Neural-network predictions:

Zn(0001)/lithiophosphate-structured Li₃PO₄(010) interface / ML-r²SCAN+rVV10 with HSE06 band edges / E_c − E_F at the interface 4.3 eV
Cmcm SrSn(001) on R-3 CaPtF6(01-12), fit 2 / ML-r²SCAN+rVV10 with HSE06 band edges (remark: this method failed a lab check) / E_c − E_F at the interface 0.9 eV
a-S₄Te₇₉Ti₁₇ / ML-r²SCAN+rVV10 (remark: a learned potential made the glass) / gravimetric density 5.3 g/cc
NaCeGa4S8 [Fddd], Ce on Ga's site / ML-r²SCAN+rVV10 with HSE06 band edges (remark: further charges may be stable) / (-/0) CTL above the VBM 2.7 eV
Ba₃BiSc₂O₉ [P-3m1, no. 164] / ML-DFT-r2SCAN / incompressibility 132 GPa
Fm-3m LiF(100) on I-42m Cu2CdSiTe4(001) / ML-r²SCAN+rVV10 (remark: this method failed a lab check) / ideal work of separation 0.2 J m⁻²
BaPtAl₂ [R-3m, no. 166] / ML-DFT-r2SCAN / heat of formation -0.8 eV atom⁻¹
ordered In₁.₂₅Ga₃.₇₅NiIr₄ [P-62m, no. 189] / ML-DFT-r2SCAN / incompressibility 185 GPa
a-Si₀.₈La₀.₁₃Ca₀.₀₇O₁.₈₆₅ / ML-r²SCAN+rVV10 (remark: a learned potential made the glass) / Young's modulus 66 GPa
Li₄MnFe₃(BO₃)₄ [P1, no. 1] / ML-r²SCAN+U (remark: without LO-TO splitting) / highest phonon wavenumber at q = 0 (without LO–TO splitting) 1324 cm^-1
CsLiZnO2 [C2/c], O migration by the vacancy mechanism, charge: -2, path: the easiest / ML-r²SCAN on a learned potential's paths / E_m 0.7 eV
TlWMoO6 [Pc] / ML-r²SCAN+U and HSE06 / static dielectric constant κ 40